LaInTeS [R3m]
functional: ML-r²SCAN+rVV10
shear modulus: 14.6 GPa

Sc₂Al₂CrAu₇ [P4/mmm]
functional: ML-r²SCAN
mean linear thermal expansion at 300 K: 14.8 ppm/K

OsIrCr [Pm]
functional: ML-r²SCAN
estimated band gap: 0.00 eV

K₂GeCrF₆ [I4/mmm], (114) slab, from the bulk band edges
functional: ML-r²SCAN+U
ionization potential: 4.00 eV

Cd4Gd6O13 [I-43m]
functional: ML-r²SCAN
bulk modulus: 119 GPa

Y₃AlO₆ [Cmc2₁], (110) slab
functional: ML-RPBE
adsorption energy of O by RPBE: 2.02 eV

Sc₂SnPtF₁₀ [Immm]
functional: ML-GW (G0W0 from r²SCAN)
estimated band gap: 4.20 eV

NiSi₂ on SiGe(001)
functional: ML-r²SCAN
interface energy: 0.78 J/m²